Machine-learning estimates, not calculations

## V₃Ge(110) [Pm3̄n] on top of YMg(110) [Pm3̄m]
estimated r2SCAN+rVV10 results
work of separation: 2.82 J/m²